At the ML-r2SCAN+rVV10 level, Ge/S site exchange in germanium monosulfide in R-3m (charge: 0) shows an energy to exchange two nearby atoms of 2.07 eV.